Surrogate-model predictions

4H-SiC, migration of the Cl_Si–v_Si pair, doubly negative
functional: ML-r2SCAN
migration barrier: 4.34 eV